Estimates, from a fitted model

Columns: ML-estimated forbidden gap [electron volts]; ML-estimated high-frequency permittivity; ML-estimated bulk modulus [gigapascals]
Cr4Pb2O9F2 1.34 5.8 96
SrTi0.9Ir0.1O3 2.52 5.4 174
CdAgF3 (Pm-3m) 4.22 2.51 71
Ba2Ca0.94Sr0.06WO6 3.60 4.14 122
AgGaO1.6Se0.4 1.89 5.4 88
Tm4Hf3S12 1.69 7.5 81
P0.95Ge0.05K3 1.06 6.0 16.0
ZnTb2Se4 1.84 6.3 60
P2SnO3F2 4.82 3.02 14.8
Tl2Ge(AsSe3)2 1.32 9.7 22.9
CsV4Ag11O16 2.09 4.74 64
GdO0.602S0.098H1.6 3.04 5.5 85
Ca3(AsO4)2 5.40 3.17 89
Ga2Te2.17Se0.83 1.25 8.2 36.0
Mn4Ti4SnAs2H2O18 2.35 4.28 119
CaCs4Mg1.38Ni1.62F12 (R-3m) 5.60 2.15 49.0